ML estimates for known or invented materials.

We ran ML-r2SCAN+rVV10 with HSE06 band edges on the interface between Y(0001) and α-silicon nitride-type Si3N4(10−10) and found that its ΦBn is 3.28 eV. When the (5 1 -1) face of monoclinic Ca5MgO6 in C2/m is calculated with ML-r²SCAN, the IP is 4.29 eV. We ran ML-r2SCAN+rVV10 on Nb2O5/Al2O3-doped HfO2 glass (3.2 mol% Nb2O5 and 2.1 mol% Al2O3) (remark: a learned potential made the glass) and found that its formation energy is -3.66 eV atom⁻¹. When orthorhombic BaZnF4 (barium zinc fluoride) in Pnma is calculated with ML-r²SCAN, the me* is 0.55 m₀. We ran ML-r2SCANh on trigonal MgSi9C9 in P3m1 and found that its static εr is 10.2. We ran ML-r²SCAN on CoRu4Ir4 in I4/mmm and found that its bulk modulus B0 is 332 GPa. We ran ML-r2SCAN+rVV10 with HSE06 band edges on Im-3m Fe(111) on R-3m Sb2Te3(0001) (remark: this method failed a lab check) and found that its ΦBn is -0.19 eV. When amorphous Lu45Te30S25 is calculated with ML-r2SCAN with HSE06's shift (remark: a learned potential made the glass; this method failed a lab check), the predicted optical gap E_opt from Tauc extrapolation is 2.18 eV. We ran ML-r2SCAN+rVV10 on the (11-20) face of hexagonal Sr2Zn2Sb2O in P6_3/mmc and found that its surface formation energy is 0.85 J m⁻². We ran an ML model of the study of adsorption in HSE06+D4 (starting from r2SCAN's structures) on the (0 0 1) face of chalcopyrite MgSnP2 and found that its adsorption energy E_ads of CO calculated using HSE06 with the D4 dispersion correction is -0.52 eV. We ran ML-HSE06 + SOC on an InAlP (In fraction 0.0625)/AlGaAs (Al fraction 0.875) heterostructure on a (001) GaAs substrate (remark: this method failed a lab check) and found that its valence band lineup (In0.0625Al0.9375P measured from Al0.875Ga0.125As) is -0.40 eV. When monoclinic FrAsBrF3 in C2/m is calculated with ML-r2SCANh, the enthalpy of formation is -2.21 eV atom⁻¹. When (Ta,V)Ox-inserted amorphous SiO2/HfO2 (inserted cations: 50% Ta, 50% V) is calculated with ML-r²SCAN (remark: a learned potential made the glass; this method failed a lab check; the HfO2 is largely crystalline), the change in threshold voltage is -0.288 V. When orthorhombic Sr2Ca4Se3S3 in Immm is calculated with ML-r2SCAN+rVV10, the hole effective mass is 0.77 m₀. We ran ML-RPBE on the (1 3 0) face of tetragonal Al4C2SeS in I-4 and found that its N adsorption energy (RPBE) is -0.10 eV. When the (3 1 -2) face of monoclinic Pd2Au2Zn3 in C2/m is calculated with ML-r2SCAN+rVV10, the surface formation energy is 1.35 J m⁻².